Machine-learning estimates, not calculations

Calculations on Pm-3m Pd3Sn(100) on P-3m1 CaI2(0001) with surrogate r2SCAN+rVV10 (remark: this method failed a lab check: work of separation) yield an interfacial work of separation of 0.69 J m-2. Calculations on Pnma TiSi(110) on Pnma Ni2Si(001) with surrogate r2SCAN+rVV10 yield an interfacial work of separation of 3.78 J m-2. With surrogate r2SCAN+rVV10, we obtain for Ru(0001) on B2O3(01−11) (trigonal boria structure) (remark: this method failed a lab check: a work of adhesion's change between two substrates) an interfacial work of separation of 0.55 J m-2. Calculations on hafnium(10-11) [P6_3/mmc] deposited on gallium arsenide (110) [F-43m] with surrogate r2SCAN+rVV10 (remark: this method failed a lab check: work of separation) yield an interfacial work of separation of 2.61 J m-2. Calculations on tungsten mononitride (10-12) [P-6m2] deposited on terbium oxytelluride (103) [I4/mmm] with surrogate r2SCAN+rVV10 (remark: this method failed a lab check: work of separation) yield an interfacial work of separation of 2.12 J m-2. Calculations on barium hexafluorostannate (01-12) [R-3] deposited on potassium telluride (111) [Fm-3m] with surrogate r2SCAN+rVV10 yield an interfacial work of separation of 0.32 J m-2. Calculations on nickel(II) sulfide (11-20) [R3m] deposited on cobalt digermanide (110) [Cmce] with surrogate r2SCAN+rVV10 yield an interfacial work of separation of 2.14 J m-2. With surrogate r2SCAN+rVV10, we obtain for Cr3C(010) [Pnma] deposited on Ni2In3(0001) [P-3m1] an interfacial work of separation of 3.58 J m-2. Calculations on titanium aluminide (110) [P4/mmm] deposited on TiRu(100) [Pm-3m] with surrogate r2SCAN+rVV10 yield an interfacial work of separation of 4.93 J m-2. Calculations on aluminum(111) [Fm-3m] deposited on cesium hydride (100) [Fm-3m] with surrogate r2SCAN+rVV10 (remark: this method failed a lab check: work of separation) yield an interfacial work of separation of 0.45 J m-2. With surrogate r2SCAN+rVV10, we obtain for iridium(111) [Fm-3m] deposited on praseodymium(III) oxide (0001) [P-3m1] (remark: this method failed a lab check: work of separation) an interfacial work of separation of 1.85 J m-2. With surrogate r2SCAN+rVV10, we obtain for cerium(111) in contact with tantalum monoboride (101) (remark: this method has passed no lab check, and failed one on pairs that react) an interfacial work of separation of 3.54 J m-2. With surrogate r2SCAN+rVV10, we obtain for scandium tantalate (11-1) [P2/c] deposited on Sr4P2O(001) [I4/mmm] an interfacial work of separation of 0.93 J m-2. Calculations on vanadium(100) [Im-3m] deposited on dihafnium sulfide (10-12) [P6_3/mmc] with surrogate r2SCAN+rVV10 yield an interfacial work of separation of 3.49 J m-2. With surrogate r2SCAN+rVV10, we obtain for TiTc(100) [Pm-3m] deposited on Mn3Ga(001) [I4/mmm] an interfacial work of separation of 4.37 J m-2. With surrogate r2SCAN+rVV10, we obtain for hafnium(0001) [P6_3/mmc] deposited on LaPd3(100) [Pm-3m] an interfacial work of separation of 4.49 J m-2.